Q: What does ML-r²SCAN+U give for barium tin manganese oxide (BaSn3Mn4O10) [#1]?
A: The hole effective mass is 3.6 mₑ.

Task: estimate the ML-DFT (PBEsol) result for aluminum gallium iron germanide (Al3GaFe5Ge) [#123].
Answer: estimated band gap 0.00 eV

Task: estimate the ML-r2SCAN meta-GGA result for BaAu4Cd2 [I4/mmm].
Answer: ΔH_f -0.46 eV atom⁻¹

Q: What does ML-r²SCAN+rVV10 give for amorphous Si96B4 oxynitride with 20% N (remark: a learned potential made the glass)?
A: The formation energy is -2.49 eV atom⁻¹.

Q: What does ML-DFT-LDA give for molybdenum gallium carbide (Mo3GaC2) [#194]?
A: The bulk modulus K is 264 GPa.

Task: estimate the ML-r²SCAN+U result for the (211) surface of MnMoO4 [I41/a] (from the bulk band edges).
Answer: IP 7.11 eV

Task: estimate the ML-r2SCAN meta-GGA result for one chlorine and one niobium atom with their lattice sites swapped in niobium dioxide chloride (NbO2Cl) [#62] (charge: 0).
Answer: site-exchange energy for two neighboring atoms 6.70 eV

Q: What does ML-r²SCAN on a learned potential's paths give for migration of the N vacancy in magnesium nitride (MgN) [#187] (path: the easiest)?
A: The migration energy ΔE_m is 1.75 eV.

Task: estimate the ML-r²SCAN+rVV10 result for thallium zirconium telluride (Tl4ZrTe4) [#86].
Answer: bulk modulus K 20.7 GPa

Task: estimate the ML-r2SCAN meta-GGA result for La2Pt3Se9 [C2/m] (remark: without LO-TO splitting).
Answer: highest Γ-point phonon frequency 235 cm^-1

Q: What does an ML model of a dielectric-dependent hybrid + SOC give for β-Al1.5In0.25Ga0.25O3/β-Al0.75Ga1.25O3 on β-In0.25Ga1.75O3(010) (remark: this method failed a lab check)?
A: The VBM of β-Al1.5In0.25Ga0.25O3 relative to β-Al0.75Ga1.25O3 is -0.23 eV.

Task: estimate the ML-r2SCAN meta-GGA result for ZrNiRhPt intermetallic [#47].
Answer: shear modulus 108 GPa